# Estimates from a network trained on simulations for known or invented materials

We ran ML-r2SCAN+rVV10 shifted to the HSE06 gap on B$_{14}$H$_{9}$CuN$_{6}$S in No. 4 and found that its direct absorption at 589 nm is 0 per μm. When Sr6TiGa2Fe2O14 in P21/m is calculated with ML-r2SCAN+U shifted to the HSE06 gap, the direct absorption at 589 nm is 0 per μm. When K$_{2}$PbTeO$_{6}$ in No. 82 is calculated with ML-r2SCAN shifted to the HSE06 gap, the direct absorption at 589 nm is 0 per μm. When Sr$_{2}$ZnUS$_{6}$ in No. 14 is calculated with ML-r2SCAN shifted to the HSE06 gap, the direct absorption at 589 nm is 0 per μm. When NbNiO$_{4}$ in No. 14 is calculated with ML-r2SCAN+U shifted to the HSE06 gap, the direct absorption at 589 nm is 20 per μm. We ran ML-r2SCAN shifted to the HSE06 gap on K$_{4}$Ni$_{2}$SnGe in No. 38 and found that its direct absorption at 589 nm is 36 per μm. When CeTi(PO$_{4}$)$_{2}$ in No. 5 is calculated with ML-r2SCAN+U shifted to the HSE06 gap, the direct absorption at 589 nm is 0 per μm. We ran ML-r2SCAN shifted to the HSE06 gap on GaSi$_{2}$Ag$_{3}$Se$_{3}$S$_{4}$ in No. 33 and found that its direct absorption at 589 nm is 0 per μm.